Machine-learning estimates, not calculations

Task: estimate the ML-r2SCAN+rVV10 result for P63/mmc La(0001) on Fm-3m Li2Se(111) (remark: this method failed a lab check: work of separation).
Answer: work of separation 0.64 J/m²